Be2GaO6N (P1) by ML-hybrid DFT (HSE06) => estimated band gap 5.08 eV
LiBS (Immm), (101)-oriented surface by ML-r2SCAN+rVV10 => work function 3.73 eV
amorphous (Y2O3)0.515(ZrO2)0.485 by ML-DFT (r2SCAN) (remark: a learned potential made the glass) => static dielectric constant 20.3
Pd4Sn9Ca3Sr2Ba2 (Pnma) by ML-DFT (r2SCAN) => phonon-limited resistivity at 300 K 77 μΩ cm
UCdPb2O6 (P21/c) by ML-HSE06+D3 (remark: without LO-TO splitting) => highest zone-center phonon 723 cm⁻¹
Ti2PoO6 (Pnma), (010)-oriented surface, from the bulk band edges by ML-DFT (r2SCAN) => ionization energy 6.77 eV
MgLa on InGaP2(001) by ML-DFT (r2SCAN) => interface energy -2.29 J/m²
interface of In0.0625Al0.125Ga0.8125As with GaAsP (62.5% P), strained to Ge (110) by ML-HSE06 with spin–orbit coupling (remark: this method failed a lab check) => hole barrier from the first layer into the second 0.16 eV
cubic C(100) on a monoclinic ZrS3(001) substrate by ML-r2SCAN+rVV10 with HSE06 band edges => valence offset (film less substrate) 0.14 eV
Ir(111) deposited on matlockite-structured LaOBr(001) by ML-r2SCAN+rVV10 with HSE06 band edges => electron barrier 2.14 eV
In0.125Ga0.875P/GaAs0.5625P0.4375 on GaP(001) by ML-HSE06 with spin–orbit coupling (remark: this method failed a lab check) => hole barrier from the first layer into the second -0.37 eV
Ba5Se4S (Immm), interstitial H, in the growth that favours it most by ML-r2SCAN+rVV10 with HSE06 band edges (remark: further charges may be stable) => formation energy with Fermi level in mid gap 1.42 eV
CeRbH2Br8 (P-1) by ML-hybrid DFT (HSE06) => estimated band gap 1.68 eV
Hf2Ti (P63/mmc) by ML-DFT (r2SCAN) => shear modulus 60 GPa
SnBeAsP (I212121), Si substitutional on As (Si_As) by ML-hybrid DFT (HSE06) (remark: further charges may be stable) => transition level above valence band (0/-1) 0.17 eV
Pt3Mg on amorphous SiO2 by ML-DFT (r2SCAN) (remark: a learned potential made the glass) => unrelaxed work of separation 1.05 J/m²
Ga2Co7Ge2 (P6222), (0001) surface by ML-DFT (r2SCAN) => work function 4.59 eV
RuSnPd3O7 (Imm2) by ML-hybrid DFT (HSE06) => estimated band gap 0.27 eV
amorphous (Y2O3)0.504(TeO2)0.406(SiO2)0.09 by ML-r2SCAN+rVV10 (remark: a learned potential made the glass) => density 5.21 g/cm³
amorphous Ga40Al36Mg16La8 oxide by ML-DFT (r2SCAN) (remark: a learned potential made the glass) => formation energy -2.79 eV/atom
Ga5Rh4Cs (P4/nmm) by ML-r2SCAN+rVV10 => estimated band gap 0.00 eV
amorphous (SiO2)0.876(Ta2O5)0.084(Al2O3)0.039 by ML-r2SCAN+rVV10 (remark: a learned potential made the glass) => density 3.04 g/cm³
amorphous ScYO3 on monolayer MoSe2 by ML-r2SCAN with hybrid band edges (remark: a learned potential made the glass; this method failed a lab check) => electron barrier 2.90 eV
Ga5P3Se3 (Pmm2), S substitutional on P (S_P), in the growth that favours it most by ML-r2SCAN with HSE06 band edges (remark: further charges may be stable) => formation energy with Fermi level in mid gap 0.80 eV
strontium metaniobate (SrNb2O6) (Pbam), Sr_i migration, ion charge: 2, path: the easiest by ML-HSE06 on a learned potential's paths => migration barrier 2.94 eV
Ge2O(BO3)2 (P321), (10-10) surface by ML-DFT (r2SCAN) => ionization energy 8.39 eV
cadmium sulfide (CdS) (Fm-3m), interstitial Si atom (Si_i), in the growth that favours it most by ML-r2SCAN with HSE06 band edges (remark: further charges may be stable) => formation energy with Fermi level in mid gap -0.03 eV
Zn (Fm-3m), dilute Pt solute by ML-DFT (r2SCAN) => heat of solution from its element -1.16 eV
lithium peroxide (Li2O2) (P-62m), (11-20)-oriented surface by ML-DFT (r2SCAN) => surface energy 0.76 J/m²
IrN6F (Pnma) by ML-hybrid DFT (HSE06) => estimated band gap 3.30 eV
Sc3HfSiO16As3 (P-4m2), (210)-oriented surface by ML-DFT (r2SCAN) => surface energy 1.08 J/m²
Ni2YLa3 (C2/m), (100)-oriented surface by ML-RPBE => adsorption energy of H by RPBE -0.74 eV